Values estimated by a neural network for known or invented materials (not first-principles results)

[ML-r2SCAN with HSE06's shift] amorphous Au74Hf26 oxynitride with 17% N (remark: a learned potential made the glass; this method failed a lab check): predicted Tauc gap = 2.85 eV
[ML-r²SCAN] Si₂Pt₆Au [C2/m]: plasma frequency = 4.76 eV